| formula | space group | system | method | remark | result |
|---|---|---|---|---|---|
| Zn$_{18}$SiSb$_{17}$ | Cm, no. 8 | (001)-oriented surface | ML-RPBE | - | S adsorption energy (RPBE) -0.21 eV |
| HgCd2CaO4 | I-4 | neutral Cd vacancy, Cd-rich | ML-DFT-r2SCAN | - | E$_{form}$ 5.26 eV |
| Li$_{2}$CoGeS$_{4}$ | Pc, no. 7 | neutral lithium vacancy, Li-rich limit | ML-DFT-r2SCAN | - | E$_{form}$ 3.33 eV |
| β-(Al$_{0.375}$Ga$_{0.625}$)$_{2}$O$_{3}$/β-(Al$_{0.75}$Ga$_{0.25}$)$_{2}$O$_{3}$ interface on a ($\bar{2}$01) β-Ga$_{2}$O$_{3}$ substrate | - | - | an ML model of a dielectric-dependent hybrid with spin–orbit coupling | this method failed a lab check | ΔE$_{v}$ (β-Al$_{0.75}$Ga$_{1.25}$O$_{3}$ relative to β-Al$_{1.5}$Ga$_{0.5}$O$_{3}$) 0.25 eV |
| Gd2Si2O7 | P21/c | - | ML-r2SCAN and HSE06 | - | ε$_{s}$ 11.2 |
| CaV$_{2}$MoH$_{6}$F$_{4}$ | P$\bar{1}$, no. 2 | - | ML-r2SCAN+U | - | hole effective mass 10.6 m0 |
| interface between a-AlO$_{0.33}$N$_{0.78}$ and SiGe$_{3}$ | - | - | ML-r2SCAN with hybrid band edges | a learned potential made the glass; this method failed a lab check | ΔE$_{c}$ (Al$_{1}$O$_{0.33}$N$_{0.78}$ relative to SiGe$_{3}$) 1.55 eV |
| Si$_{0.875}$Sb$_{0.125}$/GaAsP (P fraction 0.4375) interface on a (001) Si$_{0.25}$As$_{0.75}$ substrate | - | - | ML-HSE06 with spin–orbit coupling | this method failed a lab check | ΔE$_{v}$ (Si$_{0.875}$Sb$_{0.125}$ relative to GaAs$_{0.5625}$P$_{0.4375}$) 0.19 eV |
| Cr(110)/YAlO$_{3}$(100) | - | - | ML-r2SCAN+rVV10 | this method failed a lab check | interface separation energy 2.00 J m⁻² |
| CaZn(TeO3)2 | C2/c | - | ML-DFT-HSE06 | - | electronic part of the relative permittivity (ε$_{el}$) 3.26 |
| SrTa$_{6}$O$_{16}$ | Cm, no. 8 | - | ML-r2SCANh | without LO-TO splitting | maximum zone-center phonon frequency (no LO-TO splitting) 960 1/cm |
| ordered Zn$_{0.5}$Mg$_{0.5}$Te | Pmn2$_{1}$, no. 31 | - | ML-DFT-HSE06 | - | electronic part of the relative permittivity (ε$_{el}$) 6.03 |